{"compound": "GeBi4S7", "space_group": "No. 11", "method": "ML-r²SCAN+rVV10", "electron band mass [m_0]": 0.33}
{"compound": "UGa2Cs3Cl9", "space_group": "No. 164", "method": "ML-r²SCAN+U", "electron band mass [m_0]": 12.0}